ML estimates (not calculations).

| compound | method | remark | result |
|---|---|---|---|
| InGaAs (In content 87.5%)/In0.0625Al0.3125Ga0.625As heterojunction, strained to GaP (001) | ML-HSE06+SOC | this method failed a lab check | VBO (In0.875Ga0.125As relative to In0.0625Al0.3125Ga0.625As) 0.45 eV |
| InGaAs (In content 87.5%)/InAlAs (In content 37.5%) heterojunction, strained to InP (001) | ML-HSE06+SOC | this method failed a lab check | VBO (In0.875Ga0.125As relative to In0.375Al0.625As) 0.39 eV |
| Al0.4375Ga0.5625As0.5Sb0.5/CdMgS (Cd content 31.25%) heterojunction, strained to InP (001) | ML-HSE06+SOC | this method failed a lab check | VBO (Al0.4375Ga0.5625As0.5Sb0.5 relative to Cd0.3125Mg0.6875S) 2.18 eV |
| HgCdTe (Hg content 6.25%)/CdSeTe (Te content 62.5%) heterojunction, strained to CdTe (001) | ML-HSE06+SOC | this method failed a lab check | VBO (Hg0.0625Cd0.9375Te relative to CdSe0.375Te0.625) 0.13 eV |
| AlGaN (Al content 43.75%)/InAlN (In content 6.25%) heterojunction, strained to Mg0.0625Zn0.9375O (0001) | ML-HSE06+SOC | this method failed a lab check | VBO (Al0.4375Ga0.5625N relative to In0.0625Al0.9375N) 0.25 eV |
| InAlP (In content 31.25%)/InGaAs (In content 68.75%) heterojunction, strained to GaAs (110) | ML-HSE06+SOC | this method failed a lab check | VBO (In0.3125Al0.6875P relative to In0.6875Ga0.3125As) -1.09 eV |
| AlAsP (P content 37.5%)/GaAsSb (Sb content 25%) heterojunction, strained to AlP0.5Sb0.5 (001) | ML-HSE06+SOC | this method failed a lab check | VBO (AlAs0.625P0.375 relative to GaAs0.75Sb0.25) -0.83 eV |
| Zn0.125Mg0.875S0.6875Se0.3125/InAlAs (In content 31.25%) heterojunction, strained to GaAs0.625Sb0.375 (001) | ML-HSE06+SOC | this method failed a lab check | VBO (Zn0.125Mg0.875S0.6875Se0.3125 relative to In0.3125Al0.6875As) -1.75 eV |
| GaAsP (P content 37.5%)/In0.6875Al0.3125As0.4375Sb0.5625 heterojunction, strained to In0.25Al0.75As (001) | ML-HSE06+SOC | this method failed a lab check | VBO (GaAs0.625P0.375 relative to In0.6875Al0.3125As0.4375Sb0.5625) -0.68 eV |
| Al0.1875Ga0.8125As0.25Sb0.75/In0.0625Ga0.9375As0.1875Sb0.8125 on GaSb(110) | ML-HSE06+SOC | this method failed a lab check | VBO (Al0.1875Ga0.8125As0.25Sb0.75 relative to In0.0625Ga0.9375As0.1875Sb0.8125) -0.09 eV |
| InGaSb (In content 31.25%)/In0.8125Ga0.1875As0.875Sb0.125 heterojunction, strained to GaSb (001) | ML-HSE06+SOC | this method failed a lab check | VBO (In0.3125Ga0.6875Sb relative to In0.8125Ga0.1875As0.875Sb0.125) 0.54 eV |
| germanium/SiGe (Ge content 21.875%) heterojunction, strained to AlAs (001) | ML-HSE06+SOC | this method failed a lab check | VBO (Ge relative to Si0.78125Ge0.21875) 0.50 eV |
| Al0.5Ga0.5As0.875P0.125/In0.1875Al0.375Ga0.4375As0.75Sb0.25 on GaAs(001) | ML-HSE06+SOC | this method failed a lab check | VBO (Al0.5Ga0.5As0.875P0.125 relative to In0.1875Al0.375Ga0.4375As0.75Sb0.25) -0.62 eV |
| tin/Hg0.0625Zn0.5Cd0.4375S heterojunction, strained to Ge (001) | ML-HSE06+SOC | this method failed a lab check | VBO (Sn relative to Hg0.0625Zn0.5Cd0.4375S) 1.90 eV |
| In0.25Ga0.75As0.25Sb0.75/In0.5Al0.5As0.5Sb0.5 heterojunction, strained to GaSb (001) | ML-HSE06+SOC | this method failed a lab check | VBO (In0.25Ga0.75As0.25Sb0.75 relative to In0.5Al0.5As0.5Sb0.5) 0.41 eV |
| In0.125Ga0.875As0.1875Sb0.8125/indium arsenide heterojunction, strained to InP (001) | ML-HSE06+SOC | this method failed a lab check | VBO (In0.125Ga0.875As0.1875Sb0.8125 relative to InAs) 0.60 eV |
| InP/In0.75Al0.25As on InP(110) | ML-HSE06+SOC | this method failed a lab check | VBO (InP relative to In0.75Al0.25As) -0.42 eV |
| InAlP (In content 62.5%)/Al0.125Ga0.875As0.9375P0.0625 heterojunction, strained to In0.125Ga0.875P (110) | ML-HSE06+SOC | this method failed a lab check | VBO (In0.625Al0.375P relative to Al0.125Ga0.875As0.9375P0.0625) -0.49 eV |
| In0.5Ga0.5As0.0625Sb0.9375/In0.0625Al0.25Ga0.6875Sb heterojunction, strained to AlAs0.25Sb0.75 (001) | ML-HSE06+SOC | this method failed a lab check | VBO (In0.5Ga0.5As0.0625Sb0.9375 relative to In0.0625Al0.25Ga0.6875Sb) 0.20 eV |
| In0.0625Al0.5625Ga0.375As/In0.375Al0.5Ga0.125As heterojunction, strained to Zn0.625Cd0.375Se (001) | ML-HSE06+SOC | this method failed a lab check | VBO (In0.0625Al0.5625Ga0.375As relative to In0.375Al0.5Ga0.125As) 0.04 eV |
| Al0.625Ga0.375P0.375Sb0.625/AlGaSb (Al content 93.75%) heterojunction, strained to InP (001) | ML-HSE06+SOC | this method failed a lab check | VBO (Al0.625Ga0.375P0.375Sb0.625 relative to Al0.9375Ga0.0625Sb) -0.32 eV |
| GaAs0.875P0.125/Al0.0625Ga0.9375As0.375P0.625 on GaP(001) | ML-HSE06+SOC | this method failed a lab check | VBO (GaAs0.875P0.125 relative to Al0.0625Ga0.9375As0.375P0.625) 0.37 eV |
| Zn0.125Cd0.1875Mg0.6875S/Al0.9375Ga0.0625As on Hg0.3125Mg0.6875S(001) | ML-HSE06+SOC | this method failed a lab check | VBO (Zn0.125Cd0.1875Mg0.6875S relative to Al0.9375Ga0.0625As) -1.76 eV |
| Al0.1875Ga0.8125Sb/GaAs0.1875Sb0.8125 on InP(001) | ML-HSE06+SOC | this method failed a lab check | VBO (Al0.1875Ga0.8125Sb relative to GaAs0.1875Sb0.8125) 0.07 eV |